This document contains no calculations or measurements, only machine-learned estimates of what each named method would give. Some random noise has been added.

This section concerns Ag_i-Mo_La in rhombohedral LaAlO3 (R-3c), whose binding energy (positive means attraction) for neutral defects in estimated HSE06 is about 3.52 eV.
With the estimated r2SCAN functional, the interfacial work of separation (both surfaces relaxed, impurity retained by the one that binds it more strongly) for a layer of Os(0001) on a substrate of RuSi(110) (caesium chloride structure) with boron at an areal density of 3.6 nm^-2 sandwiched between them (remark: not checked against measurements) works out to about 3.8 J/m^2.
The estimated r2SCAN value of the relaxed separation energy per unit area for Na(110) on LaAlO3(10-10) (rhombohedral perovskite structure) with 9.3e14 zirconium atoms per square centimetre where the two meet (remark: not checked against measurements) is 0.82 J/m^2.
When P on F's site next to interstitial Co in CaF2 (Fm-3m) is treated with estimated HSE06, the complex binding energy for neutral pair from neutral constituents (positive if bound) is 5.3 eV.
Result for the Mo–N complex (Mo(i)–N(Si)) in diamond cubic silicon, estimated HSE06 level, pairing energy (energy cost of separating the pair) for neutral pair from neutral constituents: about 1.7 eV.
In this work, the segregation energy (negative when the best interface site is more stable than a site inside the semiconductor) for the C_i defect at an interface site in the Nb5Si3/SiGe(001) stack (remark: an idealized interface) at the estimated r2SCAN level is -2.8 eV.
At the estimated HSE06 level, the binding energy (positive if they attract) (between neutral defects) for the Mn_i–Ta_i complex in anatase (titanium(IV) oxide) is -0.22 eV.
Result for a vacancy of Si next to Br on Si's site in diamond cubic Si (Fd-3m), estimated HSE06 level, binding energy (positive if they attract) (between neutral defects): 3.48 eV.
The estimated HSE06 prediction for the binding energy (positive if they attract) (between neutral defects) of the Cl$_{O}$-B$_{i}$ complex in α-quartz GeO$_2$ is 0.04 eV.
Evaluating the relaxed adhesion energy (work per area to split the interface, minimized over which surface keeps the impurity) for the Pt(111)/SiO2(001) (α-cristobalite structure) junction incorporating 6.3e14 atoms/cm² of chlorine (remark: not checked against measurements) with estimated r2SCAN gives 0.76 J/m^2.
For Si on O's site next to interstitial F in wurtzite ZnO (P63mc), the pairing energy (neutral defects, energy released on pairing) expected from estimated HSE06 is 2.7 eV.
The entry for P replacing N complexed with Si replacing N (P(N)–Si(N)) in GaN records the estimated HSE06 binding energy (neutral defects, positive means attraction) as 0.72 eV.
Property: segregation energy (negative when the best interface site is more stable than a site inside the semiconductor); system: the sodium interstitial at the interface of Ge(110) with an overlayer of Lu3Si5 (remark: an idealized interface); estimated r2SCAN value: about -0.75 eV.
The binding energy (positive if they attract) (between neutral defects) for a pair made of a niobium atom occupying a germanium lattice site and a bismuth atom occupying a silicon lattice site in zinc-blende Si0.5Ge0.5 (F-43m, ordered arrangement of the alloy atoms), according to estimated HSE06, is 1.02 eV.
The estimated r2SCAN number for the relaxed work of separation (cost per unit area of detaching the film, with the impurity on the more favourable face) of Cu(111)/RuO2(110) (rutile structure) with fluorine at 11.5 atoms per nm² between film and substrate (remark: not checked against measurements) is 0.84 J/m^2.
